Estimated by a model fitted to DFT

crystal	theory	remark	work of separation [J/m²]
KMgF₃(110) with a KMgH₃(110) overlayer	surrogate r2SCAN+rVV10	-	1.7
BaF₂(110) with a SrMg₂As₂(0001) overlayer	surrogate r2SCAN+rVV10	-	0.7
tetragonal HfO₂(100) with a Ti₅Si₃(101̄0) overlayer	surrogate r2SCAN+rVV10	this method failed a lab check: work of separation	2.9
Pm-3m LaZn(110) on R-3 CaSnO3(0001)	surrogate r2SCAN+rVV10	this method failed a lab check: work of separation	1.1
La(001) on top of La₂SiO₅(1̄01)	surrogate r2SCAN+rVV10	this method failed a lab check: a work of adhesion's change between two substrates	1.1
Fm-3m Ni(100) on Fm-3m SrO(100)	surrogate r2SCAN+rVV10	this method failed a lab check: work of separation	0.9
Co₂AlSi₂(011̄1) with a LuS(100) overlayer	surrogate r2SCAN+rVV10	-	1.9
Fm-3m ThGe(100) on Im-3m Li(110)	surrogate r2SCAN+rVV10	-	1.4
CuAu₃(100) with a ScS(100) overlayer	surrogate r2SCAN+rVV10	-	1.8
NbP(101) with an In(001) overlayer	surrogate r2SCAN+rVV10	-	2
cubic NbN(100) with a NdHg(100) overlayer	surrogate r2SCAN+rVV10	-	2.1
Fm-3m Pt(111) on I41md NbP(001)	surrogate r2SCAN+rVV10	-	5.5
Cmce CoGe2(110) on Pm-3m PdCu3(100)	surrogate r2SCAN+rVV10	-	3
Pmc21 ScAlN2(110) [wurtzite (10-10)] on R-3c AlF3(10-14)	surrogate r2SCAN+rVV10	-	2.4
Fm-3m PmPo(100) on Cmc21 Mg2PN3(100)	surrogate r2SCAN+rVV10	this method failed a lab check: work of separation	0.7
Pm-3m YMg(111) on P42/mnm TaO2(110)	surrogate r2SCAN+rVV10	-	2.3
Sb(0001) with a Cr(110) overlayer	surrogate r2SCAN+rVV10	-	1.6
YTaO₄(001) with a TaO₂(100) overlayer	surrogate r2SCAN+rVV10	this method failed a lab check: work of separation	1.6
Pbam Y4C5(010) on F-43m TbNiSb(110)	surrogate r2SCAN+rVV10	this method failed a lab check: work of separation	2.3
LiCoO₂(0001) with an YCo₅(101̄0) overlayer	surrogate r2SCAN+rVV10	this method failed a lab check: work of separation	1.6
LaRh(010) with a CoGe(001) overlayer	surrogate r2SCAN+rVV10	-	2.7
Imm2 Cu2SnTe3(121) on I4/mmm Pa(101)	surrogate r2SCAN+rVV10	-	2.5
Pbcn FeAl3Si2(100) on I41/amd MoB(001)	surrogate r2SCAN+rVV10	-	3.1
cubic ZnS(110) with a HoNiSb(110) overlayer	surrogate r2SCAN+rVV10	-	1.1